Estimated by a model fitted to DFT

compound & space group & system & method & remark & result \\
\hline
diamond-cubic Ge & Fd3̄m & Cu-As pair (Cuᵢ–As_Ge) & ML-estimated HSE & - & complex binding energy (positive = bound) for As_Ge⁺¹ + Cuᵢ⁺¹ + 2 e⁻ → (As_Ge–Cuᵢ)⁰ 0.1 eV \\
romarchite (SnO) & - & Na-Hf pair (Na_Sn–Hf_Sn) & ML-estimated HSE & - & complex binding energy (positive = bound) for Fermi level at the conduction band minimum 0.02 eV \\
m-ZrO₂ & - & Ni-Li pair (Niᵢ–Li_Zr) & ML-HSE & shallow levels aren't counted & (0/-1) acceptor level below the conduction band 3.51 eV \\
4H-SiC & P6₃mc & Ni-vacancy pair (Niᵢ–v_C) & ML-HSE & shallow levels aren't counted & (0/-1) acceptor level above the valence band 2.27 eV \\